- amorphous Hf65Si35 oxynitride with 49% N: ML-r2SCAN+rVV10 (remark: a learned potential made the glass) density 7.72 g cm⁻³
- amorphous P73Si23Ge4 oxynitride with 46% N: ML-r2SCAN+rVV10 (remark: a learned potential made the glass) density 2.87 g cm⁻³
- amorphous Te0.59Sb0.21Ge0.2: ML-r2SCAN+rVV10 (remark: a learned potential made the glass) density 5.70 g cm⁻³
- Fe0.4B0.35Co0.21C0.04 glass: ML-r2SCAN (remark: a learned potential made the glass) density 7.21 g cm⁻³
- a-(TiO₂)₀.₈₁(Al₂O₃)₀.₁₉: ML-r2SCAN+rVV10 (remark: a learned potential made the glass) density 3.73 g cm⁻³
- amorphous silicon barium aluminum oxynitride (Si0.72Ba0.17Al0.11O1.358N0.278): ML-r2SCAN+rVV10 (remark: a learned potential made the glass) density 3.15 g cm⁻³
- amorphous Si58Sr31Al11 oxide: ML-r2SCAN+rVV10 (remark: a learned potential made the glass) density 3.15 g cm⁻³
- amorphous Si0.74Ti0.26Ox: ML-r2SCAN+rVV10 (remark: a learned potential made the glass) density 2.47 g cm⁻³
- amorphous Ti64B28Ba8 oxide: ML-r2SCAN+rVV10 (remark: a learned potential made the glass) density 3.65 g cm⁻³
- amorphous Ta0.46Al0.27Hf0.27O2.1: ML-r2SCAN+rVV10 (remark: a learned potential made the glass) density 7.27 g cm⁻³
- amorphous Ga0.5Se0.33Ge0.17: ML-r2SCAN+rVV10 (remark: a learned potential made the glass) density 5.06 g cm⁻³
- amorphous Sn0.44Al0.27Zn0.15Ga0.14O1.65: ML-r2SCAN+rVV10 (remark: a learned potential made the glass) density 5.56 g cm⁻³
- amorphous W0.83Ni0.11N0.06: ML-r2SCAN (remark: a learned potential made the glass) density 16.65 g cm⁻³
- amorphous W0.66Sr0.22Al0.12O2.38: ML-r2SCAN+rVV10 (remark: a learned potential made the glass) density 5.37 g cm⁻³
- amorphous Te0.51S0.3Ge0.19: ML-r2SCAN+rVV10 (remark: a learned potential made the glass) density 4.53 g cm⁻³
- amorphous tungsten zirconium oxynitride (W0.83Zr0.17O0.629N1.467): ML-r2SCAN+rVV10 (remark: a learned potential made the glass) density 8.45 g cm⁻³
- amorphous Bi0.56Al0.26Si0.18O1.59: ML-r2SCAN+rVV10 (remark: a learned potential made the glass) density 6.53 g cm⁻³
- amorphous Zn0.69Ge0.23Ti0.08O1.31: ML-r2SCAN+rVV10 (remark: a learned potential made the glass) density 5.12 g cm⁻³
- amorphous W0.62N0.26B0.12: ML-r2SCAN (remark: a learned potential made the glass) density 15.58 g cm⁻³
- amorphous La0.36Si0.24Hf0.21Zr0.19O1.82: ML-r2SCAN+rVV10 (remark: a learned potential made the glass) density 5.93 g cm⁻³
- amorphous P9Ga6Ta85: ML-r2SCAN+rVV10 (remark: a learned potential made the glass) density 15.10 g cm⁻³
- amorphous Zn0.43Al0.27Zr0.21Ga0.09O1.39: ML-r2SCAN+rVV10 (remark: a learned potential made the glass) density 4.80 g cm⁻³
- amorphous Ta0.6Ti0.29Al0.11O2.25: ML-r2SCAN+rVV10 (remark: a learned potential made the glass) density 6.34 g cm⁻³
- amorphous aluminum yttrium boron silicon oxynitride (Al0.4Y0.38B0.12Si0.1O0.909N0.428): ML-r2SCAN+rVV10 (remark: a learned potential made the glass) density 3.92 g cm⁻³
- amorphous Te0.44As0.36Ga0.2: ML-r2SCAN+rVV10 (remark: a learned potential made the glass) density 5.23 g cm⁻³
- amorphous Te0.79Se0.13Sb0.08: ML-r2SCAN+rVV10 (remark: a learned potential made the glass) density 5.67 g cm⁻³
- amorphous Sb0.61Ge0.18Se0.16S0.05: ML-r2SCAN+rVV10 (remark: a learned potential made the glass) density 5.66 g cm⁻³
- amorphous Co58B26Al16 oxide: ML-r2SCAN+rVV10 (remark: a learned potential made the glass) density 4.14 g cm⁻³
- amorphous Zn0.46Ge0.31Sn0.23O1.54: ML-r2SCAN+rVV10 (remark: a learned potential made the glass) density 5.49 g cm⁻³
- amorphous Si0.51Ta0.33Al0.16O2.08: ML-r2SCAN+rVV10 (remark: a learned potential made the glass) density 4.15 g cm⁻³
- amorphous Sn54Ca28B18 oxide: ML-r2SCAN+rVV10 (remark: a learned potential made the glass) density 5.05 g cm⁻³
- amorphous Fe58P25B17: ML-r2SCAN (remark: a learned potential made the glass) density 6.42 g cm⁻³